Machine-learning estimates, not calculations

Fm-3m ZrC(100) on P3121 Se(10-10) was studied in ML-predicted r2SCAN+rVV10 (remark: this method failed a lab check: work of separation), where its work of separation equals 1.14 J/m².

the Zr₅Al₃C(10-10) [P6₃/mcm]/nickel monoaluminide (110) [Pm-3m] interface was studied in ML-predicted r2SCAN+rVV10, where its work of separation equals 3.25 J/m².

Within ML-predicted r2SCAN+rVV10, I4/mmm Ba4Sb2O(001) on R-3c Al2O3(11-23) is found to have a work of separation of 1.55 J/m².

I4/mmm MoSi2(001) on Fd-3m LiGa(100) was studied in ML-predicted r2SCAN+rVV10, where its work of separation equals 2.24 J/m².

Within ML-predicted r2SCAN+rVV10, the Co₂FeAl(111) [Fm-3m]/Co₂MnSi(111) [Fm-3m] interface is found to have a work of separation of 6.35 J/m².

the hafnium ditelluride (0001) [P-3m1]/gallium arsenide (111)A [F-43m] interface was studied in ML-predicted r2SCAN+rVV10 (remark: this method failed a lab check: work of separation), where its work of separation equals 0.49 J/m².

Within ML-predicted r2SCAN+rVV10, the niobium nitride (10-10) [P-6m2]/VNi₃(101) [I4/mmm] interface is found to have a work of separation of 3.79 J/m².

the ScRh₃(100) [Pm-3m]/SrNbO₃(101) [Pnma] interface was studied in ML-predicted r2SCAN+rVV10, where its work of separation equals 3.44 J/m².

the palladium monotelluride (0001) [P6₃/mmc]/Ag₂GeS₃(100) [Cmc2₁] interface was studied in ML-predicted r2SCAN+rVV10 (remark: this method failed a lab check: work of separation), where its work of separation equals 0.71 J/m².

the Ta₂Ni(110) [I4/mcm]/pentatantalum trisilicide (110) [I4/mcm] interface was studied in ML-predicted r2SCAN+rVV10, where its work of separation equals 5.08 J/m².

Within ML-predicted r2SCAN+rVV10, Fm-3m Pt(100) on Pbam Ru5Si3(100) is found to have a work of separation of 4.67 J/m².

Within ML-predicted r2SCAN+rVV10, the antimony telluride (0001) [R-3m]/potassium selenide (111) [Fm-3m] interface is found to have a work of separation of 0.21 J/m².